Calculated results with some random noise added

Compound	Symmetry	Case	Method	Remark	Result
magnesia (MgO)	-	Li–Ti defect pair (Li(Mg)–Ti(Mg))	approximate HSE	-	binding energy (positive if they attract) (between neutral defects) 5.03 eV
gallium antimonide (GaSb)	-	vacancy–H defect pair (V(Sb)–H(i))	approximate HSE	v_Sb–H_i can rearrange into a lower defect; v_Sb can rearrange into a lower defect	binding energy (positive if they attract) (v_Sb(+1) + H_i(+1) → v_Sb–H_i(+2)) 1.35 eV
4H-silicon carbide	-	Be–Be defect pair (Be(Si)–Be(Si))	approximate HSE	Be_Si–Be_Si(0) may not be converged; Be_Si–Be_Si can rearrange into a lower defect	transition level above valence band (0/-1) -0.34 eV
α-aluminum oxide	-	Hf–Hf defect pair (Hf(Al)–Hf(Al))	approximate HSE	-	transition level above valence band (0/-1) 6.98 eV
h-boron nitride	P63/mmc	B–O defect pair (B(N)–O(N))	approximate HSE	-	transition level above valence band (+1/0) 1.81 eV
gallium(III) nitride (GaN)	-	Mn–N defect pair (Mn(Ga)–N(i))	approximate HSE	-	transition level above valence band (+2/+1) 0.52 eV
alpha-quartz silicon dioxide	-	Sn–H defect pair (Sn(Si)–H(i))	approximate HSE	-	transition level below conduction band (0/-1) 3.34 eV
cubic diamond (carbon)	-	Be–Sn defect pair (Be(C)–Sn(C))	approximate HSE	-	binding energy (positive if they attract) (Be_C(0) + Sn_C(0) → Be_C–Sn_C(0)) 5.65 eV
fluorite calcium fluoride	-	Na–Na defect pair (Na(Ca)–Na(Ca))	approximate HSE	-	binding energy (positive if they attract) (Na_Ca(0) + Na_Ca(+1) → Na_Ca–Na_Ca(+1)) 0.86 eV
aluminum arsenide (AlAs)	-	migration of the B interstitial, singly negative	approximate HSE	-	migration barrier (in all three dimensions) 0.73 eV
HZO (HfZrO4)	Pc	Hf-site W, ordered arrangement of the alloy atoms	approximate HSE	some electrons of W_Hf(-4) may be the host's own; some electrons of W_Hf(-6) may be the host's own; W_Hf(-6) may not be converged; the host may rearrange around W_Hf(-6)	transition level above valence band (-4/-6) 5.83 eV
aluminum nitride (AlN)	-	Ca–Ge defect pair (Ca(Al)–Ge(Al))	approximate HSE	-	transition level above valence band (+2/+1) -0.79 eV